# ML estimates for materials that may not exist

BiP (space group P-3m1); ML-r2SCAN; shear modulus μ: 20.3 GPa
AlGaN2(0001)/PtCoO2 interface; ML-r²SCAN with HSE06 band edges (remark: this method failed a lab check); Schottky barrier to the conduction band: 1.40 eV
PTi3 (space group Cmcm), (130) surface plane; ML-RPBE; E_ads(O) from RPBE: -3.19 eV
Cu2Th3S7 (space group P21/c); ML-r2SCAN; bulk modulus: 83 GPa
Hf (space group Im-3m), dilute Nb solute; ML-r2SCAN; solution enthalpy referenced to the pure solute element: 0.49 eV
KZnGaP2 (space group I-4m2), P-site vacancy; ML-DD-RSH-CAM (remark: further charges may be stable); (0/1+) level relative to the valence band maximum: 1.09 eV
CdHfO3 (space group Pnma); ML-r2SCAN; r2SCAN high-frequency relative permittivity: 4.75
amorphous Si70Ti26Al4 oxynitride with 32% N; ML-HSE06 (remark: a learned potential made the glass); predicted energy gap including band tails: 3.05 eV
Rb3Mn2Br7 (space group I4/mmm); ML-HSE06; ε_inf: 3.07
In0.1875Ga0.8125As0.375Sb0.625–In0.6875Ga0.3125As0.8125Sb0.1875 heterointerface (substrate: In0.625Al0.375As(001)); ML-HSE06 + SOC (remark: this method failed a lab check); valence band offset of In0.1875Ga0.8125As0.375Sb0.625 with respect to In0.6875Ga0.3125As0.8125Sb0.1875: 0.27 eV
SrSnO3–LaScO3 heterointerface (substrate: AgTaO3(001)); an ML model of a dielectric-dependent hybrid + SOC (remark: this method failed a lab check); conduction band offset of LaScO3 with respect to SrSnO3: 2.42 eV
RbTaO3 (space group P6_3/mmc), V(O) migration, ion charge: -2, path: the easiest; ML-r²SCAN on a learned potential's paths; diffusion energy barrier: 0.70 eV
amorphous Ta0.81Si0.19O2.161N0.163; ML-r²SCAN+rVV10 (remark: a learned potential made the glass); Young's modulus: 93 GPa
As2S3 (space group P-1), C on As's site; ML-HSE06 (remark: further charges may be stable); (1−/0) level relative to the valence band maximum: 0.93 eV
TlPdGaF6 (space group Imma); ML-HSE06; predicted band-gap energy: 2.94 eV
film of fcc Pt(110) on rhombohedral Bi2Te2S(0001); ML-r²SCAN+rVV10 (remark: this method failed a lab check); W_sep: 1.84 J m⁻²
zircon-type ZrSiO4(110)/tetragonal BaTiO3(100) heterointerface, fit 2; ML-r²SCAN+rVV10 with HSE06 band edges; valence band offset of ZrSiO4 with respect to BaTiO3: -1.07 eV
LiCr2Cu3Ge2Pb4O14 (space group P-43n); ML-HSE06; ε_inf: 4.71
Nb2Cr3Si (space group P6_3/mmc); ML-r2SCAN; bulk modulus: 241 GPa
cubic ZrIr3(100) on top of tetragonal ZrO2(100), fit 4; ML-r²SCAN+rVV10 with HSE06 band edges (remark: this method failed a lab check); Schottky barrier to the conduction band: 1.60 eV
Rb3Tl5Se5 (space group Cmcm), (131) surface plane; ML-r²SCAN+rVV10; surface energy: 0.31 J m⁻²
P-3m1 CaMg2Sb2(0001) on P-3m1 Mg3Sb2(0001); ML-r²SCAN+rVV10 (remark: this method failed a lab check); W_sep: 1.15 J m⁻²
AgPuPbO6 (space group P-31c); ML-HSE06; ε_inf: 7.35
β-Al1.5In0.25Ga0.25O3/β-Al1.25Ga0.75O3 on β-Ga2O3(001); an ML model of a dielectric-dependent hybrid + SOC (remark: this method failed a lab check); valence band offset of β-Al1.5In0.25Ga0.25O3 with respect to β-Al1.25Ga0.75O3: -0.09 eV
BeTe(110)/NbPt2 interface; ML-r²SCAN with HSE06 band edges (remark: this method failed a lab check); Schottky barrier to the conduction band: 1.84 eV
amorphous Ge62Se12Te15S11; ML-r²SCAN+rVV10 (remark: a learned potential made the glass); Young's modulus: 43.0 GPa
K4BiAs2 (space group I-42d); ML-r²SCAN+rVV10; predicted band-gap energy: 0.00 eV
Si17H14AgIN2O5 (space group P2_1/m); ML-r²SCAN+rVV10; electron effective mass: 1.81 m0
amorphous 92.3Al2O3–7.7HfO2 (mol%); ML-r2SCAN (remark: a learned potential made the glass); static dielectric constant ε_0: 9.0
MgInGaS4 (space group P4_122); ML-r²SCAN+rVV10; m_h*: 1.23 m0
La15CoSn9Ge3Ir3 (space group P2_1/m); ML-r2SCAN; bulk modulus: 60 GPa
Sr3Ag4Ga2 (space group C2/m), (100) surface plane; ML-r2SCAN; vacuum work function: 2.56 eV